Rough figures, taken from calculations and perturbed at random.

Next is MoS2 on Mo0.75W0.25Se2 (remark: this method failed a lab check: barrier for holes), where approximate r2SCAN+rVV10 with HSE06 band edges puts the E_v(Mo0.75W0.25Se2) - E_v(MoS2) at 0.58 eV.
The table lists the approximate r2SCAN+rVV10 with HSE06 band edges E_v(MgAl2Se4) - E_v(BiOBr) for a BiOBr/MgAl2Se4 heterobilayer (remark: this method failed a lab check: barrier for holes) as 2.06 eV.
The table lists the approximate r2SCAN+rVV10 with HSE06 band edges E_v(PtTeSe) - E_v(Mo0.5W0.5S2) for a W0.5Mo0.5S2/PtTeSe heterobilayer (remark: this method failed a lab check: barrier for holes) as 0.14 eV.
The approximate r2SCAN+rVV10 with HSE06 band edges result for the E_v(WTeSe) - E_v(Ca(OH)2) of a Ca(OH)2/WTeSe heterobilayer (remark: this method failed a lab check: barrier for holes) is about 0.96 eV.
For the E_v(Mo0.75W0.25Se2) - E_v(PtTe2) of a PtTe2/W0.25Mo0.75Se2 heterobilayer (remark: this method failed a lab check: barrier for holes), approximate r2SCAN+rVV10 with HSE06 band edges yields about -1.09 eV.
With approximate r2SCAN+rVV10 with HSE06 band edges, the E_v(SrFI) - E_v(CdCl2) for a CdCl2/SrFI heterobilayer (remark: this method failed a lab check: barrier for holes) is about 1.86 eV.
With exchange and correlation described by approximate r2SCAN+rVV10 with HSE06 band edges, the E_v(HfNCl) - E_v(BiTeI) for a BiTeI/HfNCl heterobilayer (remark: this method failed a lab check: barrier for holes) is about -1.1 eV.
